Machine-learning estimates, not calculations

## cubic Rb$_3$AuO (110)/orthorhombic perovskite YScO$_3$ (001) interface
surrogate r2SCAN+rVV10 results
work of separation: 1.1 J/m²